At the ML-r2SCAN+rVV10 level, Tm6BeAl7Ni2Ru2 (No. 174) shows a bulk modulus B_0 of 103 GPa.
According to ML-r2SCAN+U+rVV10, V2Se5 (P4/n) has a bulk modulus B_0 of 28 GPa.
At the ML-r²SCAN level, Mg4Zn6In3Ga6Au2 (No. 164) shows a bulk modulus B_0 of 67 GPa.
According to ML-r2SCAN+rVV10, Ga2ZrTe (No. 122) has a bulk modulus B_0 of 73 GPa.
At the ML-r2SCAN+U level, K2Mn2Fe(PO4)3 (No. 5) shows a bulk modulus B_0 of 80 GPa.
According to ML-r²SCAN, Mg2TlAl3 (R-3m) has a bulk modulus B_0 of 60 GPa.
At the ML-r²SCAN level, Rb2Li3AlO4 (Ibam) shows a bulk modulus B_0 of 60 GPa.
According to ML-r²SCAN, LiYb4Pt3 (No. 139) has a bulk modulus B_0 of 71 GPa.
According to ML-r²SCAN, Gd2Co2Cu (No. 71) has a bulk modulus B_0 of 84 GPa.
At the ML-r²SCAN level, Ba3HfO5 (No. 140) shows a bulk modulus B_0 of 70 GPa.
At the ML-r²SCAN level, Cs2NdCdP7O21 (No. 62) shows a bulk modulus B_0 of 34 GPa.
According to ML-r²SCAN, CaCO3 (P63/mmc) has a bulk modulus B_0 of 79 GPa.